Estimated by a model fitted to DFT

formula; space group; case; method; result
anatase TiO2; I41/amd; La on Ti's site next to a vacancy of O; ML-HSE06; E_B (neutral) 2.99 eV
rock-salt MgO; -; Ba_Mg-Li_Mg pair; surrogate HSE06; charge-conserving binding energy for Ba_Mg(0) + Li_Mg(-1) → Ba_Mg–Li_Mg(-1) 0.31 eV
zinc-blende ZnSe; -; B on Zn's site next to In on Zn's site; surrogate HSE06; association energy for B_Zn(-1) + In_Zn(+1) → B_Zn–In_Zn(0) 0.57 eV
bulk hexagonal BN; -; vacant B site with one Ni atom in an interstitial position as its nearest neighbour; ML-HSE06; fixed-charge binding energy for v_B(-1) + Ni_i(0) → v_B–Ni_i(-1) 5.2 eV